Estimated by a model fitted to DFT

{"formula": "rhombohedral PdCoO2(01-15) on cubic NiAl(110)", "xc": "estimated r²SCAN+rVV10", "work of separation per unit area [J m-2]": 2.9}
{"formula": "cubic MgAu(110) on tetragonal Zr2Si(211)", "xc": "estimated r²SCAN+rVV10", "work of separation per unit area [J m-2]": 2.44}
{"formula": "cubic ScSe(100) on trigonal Tm2O2S(0001)", "xc": "estimated r²SCAN+rVV10", "remark": "this method failed a lab check: work of separation", "work of separation per unit area [J m-2]": 1.55}
{"formula": "hexagonal Co(0001) on monoclinic Gd3BiO3(001)", "xc": "estimated r²SCAN+rVV10", "remark": "this method failed a lab check: work of separation", "work of separation per unit area [J m-2]": 1.6}